Estimated by a model fitted to DFT

surrogate r2SCAN+rVV10 gives rhombohedral TlErS2(0001) with a tetragonal Ba2HfS4(110) overlayer an ideal work of separation of 0.2 J/m².

surrogate r2SCAN+rVV10 predicts that tetragonal Pt2Si(112) with a fcc Cu(100) overlayer has an ideal work of separation of 3.2 J/m².

surrogate r2SCAN+rVV10 gives hexagonal Tm(0001) with a trigonal TiTe2(0001) overlayer an ideal work of separation of 2 J/m².

surrogate r2SCAN+rVV10 predicts that C49 HfGe2(010) with a cubic MgAg(100) overlayer has an ideal work of separation of 2 J/m².

surrogate r2SCAN+rVV10 gives cubic ZrN(100) with a D03 LaMg3(111) overlayer an ideal work of separation of 1.7 J/m².

surrogate r2SCAN+rVV10 gives cubic TbHg(100) with an anti-ThCr2Si2-type Gd2BiO2(101) overlayer an ideal work of separation of 2.2 J/m².

surrogate r2SCAN+rVV10 predicts that CuAu-type NbIr(101) with an orthorhombic CrB(010) overlayer has an ideal work of separation of 5.2 J/m².

surrogate r2SCAN+rVV10 predicts that tetragonal MoSi2(001) with a hexagonal SrPd5(10-10) overlayer has an ideal work of separation of 4.1 J/m².

surrogate r2SCAN+rVV10 gives tetragonal CoSn2(101) with an A15 Nb3Te(110) overlayer an ideal work of separation of 3.6 J/m².

surrogate r2SCAN+rVV10 gives cubic TiW(111) [bcc (111)] with an A15 Nb3Te(111) overlayer an ideal work of separation of 4.9 J/m².

surrogate r2SCAN+rVV10 gives γ-Sr2GeSe4(010) with a cubic CoSi(110) overlayer (remark: this method failed a lab check: work of separation) an ideal work of separation of 0.8 J/m².

surrogate r2SCAN+rVV10 gives the Cu3Au(111)/C49-structured TiSi2(001) interface (remark: this method has passed no lab check, and failed one on pairs that react) an ideal work of separation of 2.8 J/m².

surrogate r2SCAN+rVV10 gives cubic Nb3Ge(100) with a cubic ZrB12(100) overlayer an ideal work of separation of 5.5 J/m².

surrogate r2SCAN+rVV10 gives cubic Cu3Au(110) with a C49 ZrSi2(021) overlayer an ideal work of separation of 2.9 J/m².

surrogate r2SCAN+rVV10 gives P-62m Pd2Ge(11-21) on I4/mcm TiSb2(112) an ideal work of separation of 2 J/m².

surrogate r2SCAN+rVV10 gives tetragonal TmOI(001) with a rock-salt NiO(100) overlayer an ideal work of separation of 0.4 J/m².